{"compound": "amorphous Si67Zr21Mg7N5 oxide", "method": "ML-r2SCAN+rVV10", "remark": "a learned potential made the glass", "volumetric mass density [g cm⁻³]": 2.96}
{"compound": "glassy Hf18.1Al12.8Mg6.8O62.3", "method": "ML-r2SCAN+rVV10", "remark": "a learned potential made the glass", "volumetric mass density [g cm⁻³]": 6.80}
{"compound": "melt-quenched amorphous cobalt-nickel-boron (59 at.% Co, 12 at.% Ni and 29 at.% B)", "method": "ML-r2SCAN meta-GGA", "remark": "a learned potential made the glass", "volumetric mass density [g cm⁻³]": 8.12}
{"compound": "amorphous Zn52Zr25Sn23 oxide", "method": "ML-r2SCAN+rVV10", "remark": "a learned potential made the glass", "volumetric mass density [g cm⁻³]": 5.86}
{"compound": "amorphous Si57P22Ca21 oxide", "method": "ML-r2SCAN+rVV10", "remark": "a learned potential made the glass", "volumetric mass density [g cm⁻³]": 2.50}
{"compound": "glassy Si26.1Ca18.9O23.1N31.9", "method": "ML-r2SCAN+rVV10", "remark": "a learned potential made the glass", "volumetric mass density [g cm⁻³]": 2.93}
{"compound": "glassy zinc-aluminum-tellurium (9 at.% Zn, 3 at.% Al and 88 at.% Te)", "method": "ML-r2SCAN+rVV10", "remark": "a learned potential made the glass", "volumetric mass density [g cm⁻³]": 5.59}
{"compound": "glassy Te26.2Zr9Si5.7O13.6N45.5", "method": "ML-r2SCAN+rVV10", "remark": "a learned potential made the glass", "volumetric mass density [g cm⁻³]": 5.01}
{"compound": "amorphous Ti46Ta36Bi18 oxide", "method": "ML-r2SCAN+rVV10", "remark": "a learned potential made the glass", "volumetric mass density [g cm⁻³]": 6.51}
{"compound": "glassy Te13.1Hf12.1Zr5.5Mg3.8O65.4", "method": "ML-r2SCAN+rVV10", "remark": "a learned potential made the glass", "volumetric mass density [g cm⁻³]": 6.49}
{"compound": "melt-quenched amorphous iron-niobium-indium (85 at.% Fe, 10 at.% Nb and 5 at.% In)", "method": "ML-r2SCAN meta-GGA", "remark": "a learned potential made the glass", "volumetric mass density [g cm⁻³]": 7.88}
{"compound": "glassy germanium-selenium-sulfur (4 at.% Ge, 64 at.% Se and 32 at.% S)", "method": "ML-r2SCAN+rVV10", "remark": "a learned potential made the glass", "volumetric mass density [g cm⁻³]": 3.51}
{"compound": "glassy W18.1B8.6Ba3O70.3", "method": "ML-r2SCAN+rVV10", "remark": "a learned potential made the glass", "volumetric mass density [g cm⁻³]": 4.92}
{"compound": "glassy arsenic-antimony-selenium (37 at.% As, 42 at.% Sb and 21 at.% Se)", "method": "ML-r2SCAN+rVV10", "remark": "a learned potential made the glass", "volumetric mass density [g cm⁻³]": 5.53}
{"compound": "amorphous HfO₂–Al₂O₃–Ta₂O₅ (71 mol% HfO₂, 25.8 mol% Al₂O₃, 3.2 mol% Ta₂O₅)", "method": "ML-r2SCAN+rVV10", "remark": "a learned potential made the glass", "volumetric mass density [g cm⁻³]": 7.42}
{"compound": "glassy P24.7Sc5.4O69.9", "method": "ML-r2SCAN+rVV10", "remark": "a learned potential made the glass", "volumetric mass density [g cm⁻³]": 2.67}
{"compound": "melt-quenched amorphous Bi3Sb", "method": "ML-r2SCAN+rVV10", "remark": "a learned potential made the glass", "volumetric mass density [g cm⁻³]": 7.38}
{"compound": "glassy Al24.2Si11.3Y2.3O62.3", "method": "ML-r2SCAN+rVV10", "remark": "a learned potential made the glass", "volumetric mass density [g cm⁻³]": 3.02}
{"compound": "glassy Si18.7Nb8.5Al5.6O67.2", "method": "ML-r2SCAN+rVV10", "remark": "a learned potential made the glass", "volumetric mass density [g cm⁻³]": 2.84}
{"compound": "amorphous N79Ge13La8 oxynitride with 8% N", "method": "ML-r2SCAN+rVV10", "remark": "a learned potential made the glass", "volumetric mass density [g cm⁻³]": 3.64}
{"compound": "amorphous Hf52Si40Ta8 oxide", "method": "ML-r2SCAN+rVV10", "remark": "a learned potential made the glass", "volumetric mass density [g cm⁻³]": 6.22}
{"compound": "amorphous Co53Ba33Si14 oxide", "method": "ML-r2SCAN+rVV10", "remark": "a learned potential made the glass", "volumetric mass density [g cm⁻³]": 5.01}
{"compound": "amorphous B58Mo22Na11Ge9 oxide", "method": "ML-r2SCAN+rVV10", "remark": "a learned potential made the glass", "volumetric mass density [g cm⁻³]": 3.07}
{"compound": "amorphous Y50B28Ge22 oxide", "method": "ML-r2SCAN+rVV10", "remark": "a learned potential made the glass", "volumetric mass density [g cm⁻³]": 4.44}